Within ML-r2SCAN+rVV10 with HSE06 band edges, MgBr2(0001) on a ZrSiO4(110) substrate is found to have a valence offset (film less substrate) of 1.5 eV.